Formula & Space group & Functional & Result \\
\hline
BeCu5Pd13Au4 & Cmm2 & ML-r2SCAN & spin polarisation of current 16 % \\
Ni2TiO5 & P-1 & ML-r2SCAN+U & net magnetic moment 0.020 μB/atom \\
HfPt7 & Fm-3m & ML-r2SCAN & bulk over shear modulus 3.58 \\
NaSnP & Pnma & ML-r2SCAN+rVV10 shifted to the HSE06 gap & onset of direct absorption at 1 per μm 1.52 eV \\